# Predictions of a model fitted to DFT for possibly hypothetical materials (not first-principles results)

ML-r²SCAN+rVV10 predicts that orthorhombic Ba₃P₄ in Fdd2 (T = 300 K) has a frequency at 90% cumulative lattice thermal conductivity of 72.2 cm⁻¹.
ML-r²SCAN+rVV10 predicts that monoclinic Pt₂GeS₆ in C2/m (T = 300 K) has a frequency at 90% cumulative lattice thermal conductivity of 132 cm⁻¹.
ML-r²SCAN+rVV10 gives monoclinic Ag₂BeSnTe₃S in Cm (T = 300 K) a frequency at 90% cumulative lattice thermal conductivity of 78 cm⁻¹.
ML-r2SCAN meta-GGA predicts that tetragonal Sr₃Fe₂O₅Te in P4/mmm (T = 300 K) has a frequency at 90% cumulative lattice thermal conductivity of 327 cm⁻¹.
ML-r2SCAN meta-GGA gives rhombohedral CeCuO₂ in R3̄m (T = 300 K) a frequency at 90% cumulative lattice thermal conductivity of 120 cm⁻¹.
ML-r²SCAN+rVV10 predicts that tetragonal Ca₃CdSe₄ in P4/mmm (T = 300 K) has a frequency at 90% cumulative lattice thermal conductivity of 144 cm⁻¹.
ML-r2SCAN meta-GGA gives monoclinic SrAl₁₃TeRhO₂₅ in P2/m (T = 300 K) a frequency at 90% cumulative lattice thermal conductivity of 346 cm⁻¹.
ML-r²SCAN+rVV10 gives monoclinic KPbBiSe₃ in P2₁/m (T = 300 K) a frequency at 90% cumulative lattice thermal conductivity of 91 cm⁻¹.
ML-r2SCAN meta-GGA gives tetragonal MnFe₂O₅ in P4/mmm (T = 300 K) a frequency at 90% cumulative lattice thermal conductivity of 244 cm⁻¹.
ML-r2SCAN meta-GGA gives orthorhombic CaBiO₂I in Cmcm (T = 300 K) a frequency at 90% cumulative lattice thermal conductivity of 336 cm⁻¹.
ML-r²SCAN+rVV10 predicts that orthorhombic K₂PdS₂ in Cmcm (T = 300 K) has a frequency at 90% cumulative lattice thermal conductivity of 140 cm⁻¹.
ML-r2SCAN meta-GGA gives monoclinic BaGa₂O₄ (barium gallate) in C2 (T = 300 K) a frequency at 90% cumulative lattice thermal conductivity of 160 cm⁻¹.
ML-r2SCAN meta-GGA gives Ag3NbO4 in P2/c (at 300 K) a frequency at 90% cumulative lattice thermal conductivity of 345 cm⁻¹.
ML-r2SCAN meta-GGA predicts that rhombohedral Cd₄ZnTe₅ in R3m (T = 300 K) has a frequency at 90% cumulative lattice thermal conductivity of 61.2 cm⁻¹.
ML-r²SCAN+U+rVV10 gives rhombohedral CoBr₃ (cobalt tribromide) in R3̄ (T = 300 K) a frequency at 90% cumulative lattice thermal conductivity of 97 cm⁻¹.
ML-r2SCAN meta-GGA predicts that orthorhombic K₂Mg₂FeH₈ in Pbam (T = 300 K) has a frequency at 90% cumulative lattice thermal conductivity of 204 cm⁻¹.
ML-r2SCAN meta-GGA gives Sc3SnBiO6 in R-3 (at 300 K) a frequency at 90% cumulative lattice thermal conductivity of 243 cm⁻¹.
ML-r2SCAN meta-GGA predicts that monoclinic HfAsN₃ in C2/c (T = 300 K) has a frequency at 90% cumulative lattice thermal conductivity of 189 cm⁻¹.
ML-r2SCAN meta-GGA gives trigonal YScTeO₆ in P3̄1c (T = 300 K) a frequency at 90% cumulative lattice thermal conductivity of 181 cm⁻¹.
ML-r2SCAN meta-GGA predicts that monoclinic SiP₂ (silicon diphosphide) in P2₁/c (T = 300 K) has a frequency at 90% cumulative lattice thermal conductivity of 197 cm⁻¹.
ML-r²SCAN+rVV10 predicts that orthorhombic NbOBr₃ (niobium oxide tribromide) in Aem2 (T = 300 K) has a frequency at 90% cumulative lattice thermal conductivity of 568 cm⁻¹.
ML-r²SCAN+rVV10 predicts that SnCd4Se5 in I-4 (at 300 K) has a frequency at 90% cumulative lattice thermal conductivity of 70.2 cm⁻¹.
ML-r2SCAN meta-GGA predicts that monoclinic YAuO₃ in P2₁/m (T = 300 K) has a frequency at 90% cumulative lattice thermal conductivity of 192 cm⁻¹.
ML-r2SCAN meta-GGA gives hexagonal CaAlAsO in P6₃mc (T = 300 K) a frequency at 90% cumulative lattice thermal conductivity of 180 cm⁻¹.
ML-r2SCAN meta-GGA predicts that orthorhombic Na₂GeO₃ (sodium metagermanate) in Cmc2₁ (T = 300 K) has a frequency at 90% cumulative lattice thermal conductivity of 209 cm⁻¹.
ML-r²SCAN+rVV10 gives tetragonal Sn(SeO₄)F₂ in P4/n (T = 300 K) a frequency at 90% cumulative lattice thermal conductivity of 189 cm⁻¹.
ML-r²SCAN+U predicts that monoclinic La₂ScCrO₆ in Cc (T = 300 K) has a frequency at 90% cumulative lattice thermal conductivity of 220 cm⁻¹.
ML-r2SCAN meta-GGA gives cubic Ac₂Pd₂O₇ in Fd3̄m (T = 300 K) a frequency at 90% cumulative lattice thermal conductivity of 152 cm⁻¹.
ML-r2SCAN meta-GGA predicts that AgMoF6 in P-1 (at 300 K) has a frequency at 90% cumulative lattice thermal conductivity of 242 cm⁻¹.
ML-r²SCAN+rVV10 gives MgZn4Se5 in R3m (at 300 K) a frequency at 90% cumulative lattice thermal conductivity of 97 cm⁻¹.
ML-r2SCAN meta-GGA gives CuRuSO6 in C2/c (at 300 K) a frequency at 90% cumulative lattice thermal conductivity of 220 cm⁻¹.
ML-r2SCAN meta-GGA predicts that BaMgCdSb2 in Pnma (at 300 K) has a frequency at 90% cumulative lattice thermal conductivity of 89 cm⁻¹.